Surrogate-model predictions

estimated r²SCAN gives migration of the Cd_B–V_B pair in BAs (F-43m, cubic) (zinc-blende, q=0) a migration barrier of 3.75 eV.
ML-HSE06 predicts that chlorine incorporated on the oxygen sublattice neighboring phosphorus incorporated on the oxygen sublattice in cubic Y2O3 (Ia-3, cubic) has a binding energy (positive if they attract) (Cl_O(+1) + P_O(-1) → Cl_O–P_O(0)) of 0.66 eV.